| crystal | symmetry | method | maximum energy harvesting figure of merit [GPa] |
|---|---|---|---|
| Mn$_3$Se$_2$Br$_2$ | I2$_1$3, no. 199 | ML-r²SCAN+rVV10 and r²SCAN | 0.16 |